Properties predicted by machine learning for materials that may not exist (not first-principles results).

We ran ML-r2SCAN on SrZn3Sn2 in C2/m and found that its unscreened Drude plasma frequency ħω_p is 3.2 eV. We ran ML-r2SCAN on Ca3Pt4Mg8 in Fm-3m, #225 and found that its unscreened Drude plasma frequency ħω_p is 3.7 eV. We ran ML-r2SCAN on CaHf3Pd4 in P4/mmm, #123 and found that its unscreened Drude plasma frequency ħω_p is 4.9 eV. We ran ML-r2SCAN on DyHf3 in Pm-3m, #221 and found that its unscreened Drude plasma frequency ħω_p is 4.6 eV. When Ca8Mg3GaPd3Rh2 in P-3m1, #164 is calculated with ML-r2SCAN, the unscreened Drude plasma frequency ħω_p is 3.4 eV. We ran ML-r2SCAN on YTi9Mn3C8S3 in I-42d and found that its unscreened Drude plasma frequency ħω_p is 1.9 eV. We ran ML-r2SCAN on Ba2AuPd3Zn4 in P-4m2, #115 and found that its unscreened Drude plasma frequency ħω_p is 4.2 eV. When W2Co3Rh3 in Pm, #6 is calculated with ML-r2SCAN, the unscreened Drude plasma frequency ħω_p is 2.8 eV. We ran ML-r2SCAN on La2Pt4GeZr3 in P-4m2, #115 and found that its unscreened Drude plasma frequency ħω_p is 3.0 eV. When Ag3In2Ga in Cmcm, #63 is calculated with ML-r2SCAN, the unscreened Drude plasma frequency ħω_p is 7.2 eV. When NbV4B2 in Cmmm is calculated with ML-r2SCAN, the unscreened Drude plasma frequency ħω_p is 4.4 eV. We ran ML-r2SCAN on LaRuSi2 in P2_1/m, #11 and found that its unscreened Drude plasma frequency ħω_p is 3.3 eV. When MgSc8O4 in F-43m is calculated with ML-r2SCAN, the unscreened Drude plasma frequency ħω_p is 1.4 eV. When Gd4Mn2Br5 in Immm, #71 is calculated with ML-r2SCAN+rVV10, the unscreened Drude plasma frequency ħω_p is 1.5 eV. When La2P in P2_1/c, #14 is calculated with ML-r2SCAN, the unscreened Drude plasma frequency ħω_p is 1.6 eV. We ran ML-r2SCAN on Ti5Ni2Zn4 in I4/mmm, #139 and found that its unscreened Drude plasma frequency ħω_p is 2.6 eV. When Sc5AuCu4 in P4/mmm, #123 is calculated with ML-r2SCAN, the unscreened Drude plasma frequency ħω_p is 5.1 eV. When Ba2PdIn7 in P-4m2, #115 is calculated with ML-r2SCAN, the unscreened Drude plasma frequency ħω_p is 4.2 eV. We ran ML-r2SCAN on Hf2Ti3B15 in I41/amd and found that its unscreened Drude plasma frequency ħω_p is 3.9 eV. We ran ML-r2SCAN on Ra3Pd2As4 in P-6 and found that its unscreened Drude plasma frequency ħω_p is 2.3 eV. We ran ML-r2SCAN on Mg3In10Ag5Pd3 in Amm2, #38 and found that its unscreened Drude plasma frequency ħω_p is 5.5 eV. We ran ML-r2SCAN on LaNi2Al2 in P4/nmm and found that its unscreened Drude plasma frequency ħω_p is 4.1 eV. When Zr3TiMn4Al4Ru4 in Amm2, #38 is calculated with ML-r2SCAN, the unscreened Drude plasma frequency ħω_p is 1.9 eV. We ran ML-r2SCAN on Cu2AuMgS4 in I-42m, #121 and found that its unscreened Drude plasma frequency ħω_p is 2.9 eV. We ran ML-r2SCAN on Y3NbC2Ga2 in P3m1, #156 and found that its unscreened Drude plasma frequency ħω_p is 3.3 eV. When Ba2Cu8Sn5Ge4 in C2, #5 is calculated with ML-r2SCAN, the unscreened Drude plasma frequency ħω_p is 3.1 eV. When MgHfZr2N4 in P4/mmm is calculated with ML-r2SCAN, the unscreened Drude plasma frequency ħω_p is 6.1 eV. We ran ML-r2SCAN on NbGa3 in R-3m, #166 and found that its unscreened Drude plasma frequency ħω_p is 2.6 eV. We ran ML-r2SCAN on La3Si2P4Rh6 in C2/m and found that its unscreened Drude plasma frequency ħω_p is 2.8 eV. We ran ML-r2SCAN on TiTa2Sn in Cmcm, #63 and found that its unscreened Drude plasma frequency ħω_p is 3.0 eV. We ran ML-r2SCAN on ZnGa3Cu3SiAg4 in Imm2 and found that its unscreened Drude plasma frequency ħω_p is 6.1 eV. We ran ML-r2SCAN on SrMg2CoGa in Pm, #6 and found that its unscreened Drude plasma frequency ħω_p is 2.3 eV.